Properties predicted by machine learning (not calculations).

[ML-r2SCAN+U] LiO8ScSe2 (I-4, no. 82), for T = 300 K: off-diagonal contribution to lattice thermal conductivity in percent = 18.1
[ML-r2SCAN+rVV10] P213 CoSi(111) on Fm-3m NdS(100): minimum atom–atom distance between film and substrate = 2.35 Å
[ML-r2SCAN shifted to the HSE06 gap] Ca2ClS4V (Pbcm, no. 57): predicted absorption onset relative to the band gap = 0.104 eV
[ML-r2SCAN meta-GGA] ordered AgGa0.5Al0.5OS (C2, no. 5): maximum d33 over all directions = 9.2 pC/N